These calculated values have been blurred a little, so none is exact

approximate HSE06 run on wurtzite AlN, nearest-neighbor pair of C in place of one N atom and C in place of one N atom finished: Fermi-level-dependent binding energy at the conduction band's bottom = -0.76 eV